Machine-learning estimates, not calculations

ML-HSE06 predicts that the 1NN complex of a single Mn atom replacing Al with substitutional Y on the Al site in theta-Al2O3 has a binding energy (positive if they attract) (Mn_Al(+1) + Y_Al(0) → Mn_Al–Y_Al(+1)) of 0.17 eV.
ML-predicted HSE06 predicts that the N_P-Nb_In complex in zinc-blende InP has a binding energy for E_F pinned at the conduction band's bottom of 0.34 eV.
ML-estimated HSE06 gives a single Nb atom replacing W in the first coordination shell of Mo occupying one W site in 2H-WS2 a binding energy (attraction positive) for Mo_W(0) + Nb_W(-1) → Mo_W–Nb_W(-1) of -0.17 eV.
ML-predicted HSE06 hybrid DFT gives C on Si's site next to interstitial vanadium (V, which isn't a vacancy) in diamond cubic Si (Fd-3m) a binding energy (positive if they attract) (C_Si(0) + vanadium_i(+1) → C_Si–vanadium_i(+1)) of 0.08 eV.
estimated HSE06 predicts that the Se-on-O substitution and the Sc-on-Si substitution on neighbouring sites in α-quartz SiO2 has a pair binding energy for a Fermi level at mid-gap of 0.31 eV.
ML-r2SCAN gives Nb_i carrying total charge -1 in WSe2 (P63/mmc) (bulk 2H) an energy barrier for diffusion (excluding formation) of 1.56 eV.
ML-estimated HSE06 gives the Na_Mo-Cr_i pair in bulk 2H-MoS2 (remark: shallow levels aren't counted) an energy of the 0/-1 transition above the valence band top of 0.5 eV.
estimated HSE06 gives the Zn_Ge substitutional defect adjacent to Pt at a site normally held by Ge in germanium a complex binding energy, Pt_Ge(+1) + Zn_Ge(-2) + h⁺ → Pt_Ge–Zn_Ge(0) of 1.03 eV.
ML-r2SCAN predicts that Zn on the Si site paired with a Si vacancy in the -2 charge state in SiC (3C) has a migration enthalpy of 4.03 eV.
surrogate HSE06 predicts that Ag at a site normally held by Ga with one P atom in place of a host N atom as its nearest neighbour in wurtzite GaN has a stabilization energy of the pair in Ag_Ga(-2) + P_N(0) → Ag_Ga–P_N(-2) of 0.15 eV.
surrogate HSE06 gives P at a Sn site next to a Si atom occupying an O site in rutile SnO2 (remark: shallow levels aren't counted) a transition level above valence band (+7/+5) of 0.66 eV.
ML-estimated HSE06 gives substitutional As on the Ga site and Y on the Ga sublattice side by side in zinc-blende GaAs (F-43m) a neutral binding energy of 0.2 eV.
surrogate HSE06 predicts that the Re_B substitutional defect immediately neighbouring a vacant B site in zinc-blende BN has a binding energy at E_F = the valence band's top of 0.86 eV.
ML-predicted HSE06 predicts that Sr substituting Zn and migrating via a Zn vacancy with charge -2 in ZnS (zinc-blende) has a hopping barrier for long-range diffusion of 1.83 eV.
estimated HSE06 predicts that Ge occupying one Hf site paired with the Li_i defect at nearest-neighbour distance in HfZrO4 (Pc) (an ordered alloy) has a pair binding energy (Ge_Hf(0) + Li_i(+1) → Ge_Hf–Li_i(+1)) of 0.52 eV.
ML-HSE06 gives a single Sb atom replacing Si directly beside the Nb_Si substitutional defect in HfSiO4 (I41/amd) (remark: shallow levels aren't counted) a +2/0 thermodynamic level (from VBM) of 4.26 eV.
ML-predicted HSE06 predicts that Cu on Hf's site next to interstitial Cr in o-HfO2 (Pca21) has a binding energy (positive if they attract) (Fermi level at the host's own trapped hole's level) of 1.25 eV.
ML-predicted HSE06 predicts that Zn on the Si sublattice adjacent to the Fe-on-Si substitution in sinoite (Si2N2O) has a charge-neutral pair binding energy of 0.7 eV.
ML-HSE06 predicts that a complex of Ga on the Zn sublattice and the In_O substitutional defect at nearest-neighbour separation in crystalline InGaZnO4, with Ga and Zn ordered in rows has a neutral-state association energy of 1.83 eV.
estimated HSE06 gives an interstitial O atom directly beside interstitial Fe in β-Si3N4 (P63/m) a binding energy (positive if they attract) (Fe_i(+1) + O_i(0) → Fe_i–O_i(+1)) of 1.26 eV.
ML-r2SCAN gives mobile interstitial F in the -1 charge state in GaSb (zinc-blende) a migration barrier of 0.91 eV.
estimated HSE06 gives a complex of Fe on the Al sublattice and Sb at a site normally held by Al at nearest-neighbour separation in wurtzite AlN (P63mc) a defect-pair binding energy for Fe_Al(-1) + Sb_Al(+1) → Fe_Al–Sb_Al(0) of 0.92 eV.
ML-HSE06 predicts that one Nb atom in place of a host C atom adjacent to In on the C sublattice in cubic diamond (C) (remark: shallow levels aren't counted) has a ε(+1/0) measured down from the conduction band edge of 3.92 eV.
surrogate HSE06 gives the 1NN complex of interstitial Li with Sr occupying one La site in hexagonal La2O3 (P-3m1) an energy released by the reaction Sr_La(-1) + Li_i(-1) → Sr_La–Li_i(-2) of 0.03 eV.